Estimated by a model fitted to DFT

The (N_{O} + N_{O}) complex in monoclinic hafnium oxide was studied in ML-HSE06 hybrid DFT (remark: shallow levels aren't counted), where its transition level below conduction band (+6/+4) equals 5.2 eV.
The (Ag_{Si} + Mg_{C}) complex in 4H-silicon carbide was studied in ML-estimated HSE06 hybrid DFT (remark: shallow levels aren't counted), where its transition level below conduction band (-1/-2) equals 0.85 eV.
The (B_{Si} + O_{i}) complex in α-quartz silica was studied in surrogate HSE06 hybrid DFT (remark: shallow levels aren't counted), where its transition level below conduction band (0/-1) equals 4.53 eV.
The (Mn_{i} + Si_{i}) complex in diamond cubic silicon was studied in ML-estimated HSE06 hybrid DFT (remark: shallow levels aren't counted), where its transition level below conduction band (+1/0) equals 0.23 eV.
Within ML-estimated HSE06 hybrid DFT, the (Be_{Ga} + Li_{i}) complex in IGZO (InGaZnO4) in P2/m (an ordered alloy) (remark: shallow levels aren't counted) is found to have a transition level below conduction band (+1/0) of 2.67 eV.
Within ML-HSE06 hybrid DFT, N on O's site next to Ti on Si's site in ZrSiO4 in I41/amd (remark: shallow levels aren't counted) is found to have a transition level below conduction band (+5/+4) of 5.59 eV.
Within ML-predicted HSE06 hybrid DFT, the (As_{O} + Si_{Al}) complex in theta-alumina (remark: shallow levels aren't counted) is found to have a transition level below conduction band (+2/+1) of 4.91 eV.
The (Ca_{Zr} + W_{Zr}) complex in monoclinic zirconia in P21/c was studied in ML-HSE06 hybrid DFT (remark: shallow levels aren't counted), where its transition level below conduction band (+3/+2) equals 5 eV.
Within ML-predicted HSE06 hybrid DFT, F on O's site next to Si on Hf's site in HfZrO4 in Pc (an ordered alloy) (remark: shallow levels aren't counted) is found to have a transition level below conduction band (-3/-5) of 0.16 eV.
The (F_{P} + Se_{P}) complex in 3C-gallium phosphide was studied in estimated HSE06 hybrid DFT (remark: shallow levels aren't counted), where its transition level below conduction band (+3/+1) equals 1.69 eV.